# Output of a DFT surrogate for materials that may not exist

With ML-HSE, we obtain for the point defect Hf_{Cu} in BaYCuSe₃ in Cmcm, #63 (remark: further charges may be stable) an ε(+1/0) − Ev of 1.7 eV.
With ML-r²SCAN+rVV10 with HSE06 band edges, we obtain for the point defect V_{Br} in hafnium nitride bromide in P4/nmm, #129 (remark: further charges may be stable) an ε(+1/0) − Ev of 2.9 eV.
Calculations on the point defect Te_{Sb} in arsenopyrite-type rhodium diantimonide with ML-HSE (remark: further charges may be stable) yield an ε(+1/0) − Ev of 0.2 eV.
With ML-r²SCAN+rVV10 with HSE06 band edges, we obtain for the point defect Ni_{Mg} in MgHg₃Te₄ in P-43m, #215 (remark: further charges may be stable) an ε(+1/0) − Ev of 0.1 eV.
Calculations on the point defect Mg_{Cu} in copper cadmium tin sulfide in I-42m, #121 with ML-HSE (remark: further charges may be stable) yield an ε(+1/0) − Ev of 1.1 eV.
With ML-HSE, we obtain for the point defect Nd_{Mg} in magnesium scandium selenide in Fd-3m, #227 (remark: further charges may be stable; 4f levels left out) an ε(+1/0) − Ev of 2.0 eV.
With ML-HSE, we obtain for the point defect F_{S} in CaTb₂Mg₂S₆ in P31c, #159 (remark: further charges may be stable; 4f levels left out) an ε(+1/0) − Ev of 2.9 eV.
With ML-DD-RSH-CAM, we obtain for the point defect Hᵢ in hydrogen in Pnnm, #58 (remark: further charges may be stable) an ε(+1/0) − Ev of 4.1 eV.
Calculations on the point defect Baᵢ in Ba₂Sr₂BeO₅ in P2₁/m, #11 with ML-r²SCAN with HSE06 band edges (remark: further charges may be stable) yield an ε(+1/0) − Ev of 4.1 eV.
Calculations on the point defect S_{O} in potassium metatitanate in Cmcm, #63 with ML-r²SCAN with HSE06 band edges (remark: further charges may be stable) yield an ε(+1/0) − Ev of 1.2 eV.
With ML-HSE, we obtain for the point defect Sn_{B} in yttrium metaborate in Pca2₁, #29 (remark: further charges may be stable) an ε(+1/0) − Ev of 4.5 eV.
With ML-r²SCAN with HSE06 band edges, we obtain for interstitial F in InF3 in R-3c (remark: further charges may be stable) an ε(+1/0) − Ev of 1.4 eV.